Estimates, from a fitted model

Columns: ML-estimated bandgap [electronvolts]; ML-estimated isotropic shear modulus [GPa]; ML-estimated thermal conductivity [W/(cm K)]; ML-estimated Debye temperature θ_D [kelvin]; ML-estimated formation enthalpy [eV/atom]
GaSb₀.₇₁As₀.₂₉ = 0.67, 37.1, 0.111, 290, -0.26
Ba₅Ta₃.₂Nb₀.₈O₁₅ = 4.0, 63, 0.0153, 370, -3.30
Sr₁.₅Ca₀.₅MgSi₂O₇ = 6.9, 47.9, 0.0184, 520, -3.35
BaAg₂SnO₄ = 2.1, 24.7, 0.0163, 240, -1.55
K₂NaCl₂.₇₅Br₀.₂₅ = 7.8, 10.5, 0.0213, 240, -2.20
Cs3P = 1.1, 5.2, 0.00492, 110, -0.39
Zn₀.₈S₀.₈₅Ga₀.₂P₀.₁₅ = 2.8, 35.5, 0.0404, 340, -0.94
EuAlS₃ (Pnma, No. 62) = 1.8, 31.6, 0.0185, 310, -1.77